Surrogate-model predictions

ML-predicted r2SCAN+rVV10 gives a rhombohedral NaBiO3(0001)/tetragonal BiOI(001) stack a work of separation of 0.22 J/m².
ML-predicted r2SCAN+rVV10 gives a hexagonal ZrB2(10-11)/cubic ScB12(111) stack a work of separation of 4.75 J/m².
ML-predicted r2SCAN+rVV10 gives a half-Heusler ZrCoBi(100)/loellingite FeAs2(101) stack a work of separation of 2.83 J/m².
ML-predicted r2SCAN+rVV10 predicts that CuPd(110) on Ru-ended RuSi(111) (caesium chloride structure) (remark: this method has passed no lab check, and failed one on pairs that react) has a work of separation of 3.31 J/m².